Estimates, from a fitted model

Columns: ML-estimated elastic constant C33 [GPa]; ML-estimated temperature of fusion [kelvin]
GeMoO4: 439 1532
Tl3SbSe3 (space group R3m): 30.9 630
NiBrF: 37.5 1126
CaYbSi4N7: 336 2396
TiB1.773Zn0.197: 420 2780
F2: 11.0 78.0
InCo: 202 1304
Nb17Ge31: 396 1797
TaGe1.6C0.4: 403 1790
K3Eu2NaCr2Se11: 41.9 1022
LiC5.4N0.6: 75 1310
Mg0.0427Sr0.0013Hf0.044Al0.912N: 337 2417
Ba5As3F: 66 1527
Ni2As: 239 1278
CsNdSe2: 67 1668
WCd2: 186 1289
BaBrCl: 50 1115